As2 Ba3 Bi4 Li3 (Pm-3m, #221) by ML-r2SCAN => shear elastic modulus 19.9 GPa
ordered LaGe1.5Si0.5 (Imm2, #44) by ML-r2SCAN => shear elastic modulus 22.7 GPa
Al1 F2 H2 Ir5 S1 (R-3m, #166) by ML-PBEsol => shear elastic modulus 39.0 GPa
Hf3Ni2Si3 (Cmcm) by ML-r2SCAN => shear elastic modulus 106 GPa